Surrogate-model predictions

crystal & theory & remark & work of separation [J/m²] \\
\hline
ZrC (110) (rock salt structure)–Ca (001) interface & ML-estimated r2SCAN+rVV10 & this method has passed no lab check, and failed one on pairs that react & 2.73 \\
Mg-ended MgB$_{2}$ (0001) (aluminium diboride structure)–Au (001) interface & ML-estimated r2SCAN+rVV10 & this method has passed no lab check, and failed one on pairs that react & 3.12 \\